Machine-learning estimates, not calculations

Pt3Sn(111) on MoSi2(101) (molybdenum disilicide structure)
functional: ML-r2SCAN+rVV10
remark: this method has passed no lab check, and failed one on pairs that react
interfacial work of separation: 3.34 J/m^2

film of hafnium tritelluride (001) on bismuth oxyselenide (103)
functional: ML-r2SCAN+rVV10
remark: this method failed a lab check: work of separation
interfacial work of separation: 0.4 J/m^2

film of titanium nitride (100) on tungsten carbide (10-10)
functional: ML-r2SCAN+rVV10
interfacial work of separation: 2.12 J/m^2

yttrium tantalate (010)/gold(111) interface
functional: ML-r2SCAN+rVV10
remark: this method failed a lab check: a work of adhesion's change between two substrates
interfacial work of separation: 0.53 J/m^2

film of terbium nitride (100) on magnesium molybdate (110)
functional: ML-r2SCAN+rVV10
interfacial work of separation: 1.03 J/m^2

film of molybdenum mononitride (10-10) on zirconium dihydride (101)
functional: ML-r2SCAN+rVV10
interfacial work of separation: 2.86 J/m^2

film of tantalum disilicide (10-10) on tetragonal molybdenum dioxide (100)
functional: ML-r2SCAN+rVV10
interfacial work of separation: 2.27 J/m^2

F-43m LiZnP(110) on Cmcm Sr2Ta2O7(010)
functional: ML-r2SCAN+rVV10
interfacial work of separation: 1 J/m^2

film of Pt2Ge3(100) on red lead (110)
functional: ML-r2SCAN+rVV10
remark: this method failed a lab check: work of separation
interfacial work of separation: 1.42 J/m^2

film of yttrium tetraboride (001) on niobium(100)
functional: ML-r2SCAN+rVV10
interfacial work of separation: 5.03 J/m^2

film of SrZn2P2(0001) on barium hydride (001)
functional: ML-r2SCAN+rVV10
interfacial work of separation: 1.45 J/m^2

Si-terminated ruthenium monosilicide (111)/beryllium(0001) interface
functional: ML-r2SCAN+rVV10
remark: this method has passed no lab check, and failed one on pairs that react
interfacial work of separation: 2.65 J/m^2

Pm-3m LaSn3(110) on R-3c LaCuO3(10-14)
functional: ML-r2SCAN+rVV10
interfacial work of separation: 2.89 J/m^2

P42/mnm RuO2(100) on I4/mmm NbGa3(001)
functional: ML-r2SCAN+rVV10
interfacial work of separation: 3.05 J/m^2

Pmmn Cu3Al(100) on P63/mmc Be(10-11)
functional: ML-r2SCAN+rVV10
interfacial work of separation: 3.06 J/m^2

film of HoHg(110) on InGaN2(010) [wurtzite (10-10)]
functional: ML-r2SCAN+rVV10
remark: this method failed a lab check: work of separation
interfacial work of separation: 2.8 J/m^2

film of InGaAs2(100) [zincblende (110)] on NdSF(001)
functional: ML-r2SCAN+rVV10
interfacial work of separation: 0.59 J/m^2

film of VRh3(100) on potassium uranate (001)
functional: ML-r2SCAN+rVV10
remark: this method failed a lab check: work of separation
interfacial work of separation: 0.85 J/m^2

film of molybdenum disilicide (110) on zirconium trialuminide (101)
functional: ML-r2SCAN+rVV10
interfacial work of separation: 3.03 J/m^2

I4/mmm TiGa3(001) on Pm-3n Nb3Au(111)
functional: ML-r2SCAN+rVV10
interfacial work of separation: 3.43 J/m^2

film of Mn2Au(110) on magnesium germanium phosphide (001)
functional: ML-r2SCAN+rVV10
remark: this method failed a lab check: work of separation
interfacial work of separation: 1.88 J/m^2

molybdenum trioxide (100)/rhenium(0001) interface
functional: ML-r2SCAN+rVV10
remark: this method failed a lab check: a work of adhesion's change between two substrates
interfacial work of separation: 1.33 J/m^2

film of barium carbonate (001) on SrAs(10-10)
functional: ML-r2SCAN+rVV10
interfacial work of separation: 0.79 J/m^2

film of polonium(100) on Ti3B4(001)
functional: ML-r2SCAN+rVV10
interfacial work of separation: 2.32 J/m^2

film of aluminum(110) on strontium yttrium oxide (001)
functional: ML-r2SCAN+rVV10
remark: this method failed a lab check: work of separation
interfacial work of separation: 1.4 J/m^2

magnesium gallate (001)/titanium aluminide (101) interface
functional: ML-r2SCAN+rVV10
remark: this method failed a lab check: a work of adhesion's change between two substrates
interfacial work of separation: 1.27 J/m^2

film of Nb2AlC(10-10) on magnesium chloride (0001)
functional: ML-r2SCAN+rVV10
remark: this method failed a lab check: work of separation
interfacial work of separation: 0.32 J/m^2

film of BaNbO3(110) on yttrium antimonide (100)
functional: ML-r2SCAN+rVV10
interfacial work of separation: 0.9 J/m^2

film of HoTl(110) on barium carbonate (001)
functional: ML-r2SCAN+rVV10
remark: this method failed a lab check: work of separation
interfacial work of separation: 1.03 J/m^2

film of molybdenum(110) on silicon disulfide (010)
functional: ML-r2SCAN+rVV10
remark: this method failed a lab check: work of separation
interfacial work of separation: 1.87 J/m^2

I4/mmm TiAl3(001) on Cmc21 Sr2Nb2O7(010)
functional: ML-r2SCAN+rVV10
remark: this method failed a lab check: work of separation
interfacial work of separation: 1.6 J/m^2

film of antimony(0001) on niobium carbide (100)
functional: ML-r2SCAN+rVV10
interfacial work of separation: 0.69 J/m^2